# Estimates from a network trained on simulations for known or invented materials (not first-principles results)

Q: What does ML-r2SCAN meta-GGA give for Na3Gd3Zn3WC6O24 (space group C2/m)?
A: The total integrated IR intensity is 29212 km/mol.

Q: What does ML-r2SCAN meta-GGA give for Sc6Rh5Ag (space group C2)?
A: The imaginary part of the interband dielectric function at 0.5 eV is 90.

Q: What does ML-r2SCAN meta-GGA give for Y5ZnAl4 (space group No. 123)?
A: The elastic constant C66 is 69.2 GPa.

Task: estimate the ML-r2SCAN meta-GGA result for KBaMnUO6 (space group No. 129).
Answer: Δn 0.088

Q: What does ML-r²SCAN+rVV10 give for CuCl(110) [F-43m] deposited on AlGa3N4(010) [Cm] [wurtzite (11-20)]?
A: The interfacial dipole energy is 0.28 eV.

Q: What does ML-r²SCAN+rVV10 shifted to the HSE06 gap give for Cs4K2Ca2I5Cl5 (space group P1)?
A: The photovoltaic efficiency limit of a 0.5 μm film from direct optical transitions is 0.0 %.

Task: estimate the ML-r²SCAN+rVV10 result for Ba3Y3ScTe8 (space group No. 166).
Answer: absorption cross section per unit volume of a small sphere in water from 400 to 700 nm 4.21 μm²/μm³

Q: What does ML-r2SCAN meta-GGA give for Mn2AuC (space group No. 12)?
A: The slope of ln(magnetic moment) vs. ln(volume) is 0.71.

Q: What does ML-r2SCAN meta-GGA give for Pt5NbRu4 (space group No. 123)?
A: The real part ε_1 of the complex permittivity for 633 nm light is -20.3.

Task: estimate the ML-r2SCAN meta-GGA result for TcHf2S4 (space group No. 12).
Answer: F_vib(100 K) 37.7 meV/atom

Task: estimate the ML-r²SCAN+rVV10 shifted to the HSE06 gap result for Ba3TeSe2 (space group No. 71).
Answer: Abbe no. 9.2

Q: What does ML-r²SCAN+rVV10 with HSE06 band edges give for a ZrGe2(010) [Cmcm] contact to NdOCl(001) [P4/nmm] (remark: this method failed a lab check; 4f levels left out)?
A: The Schottky barrier height for holes is 4.67 eV.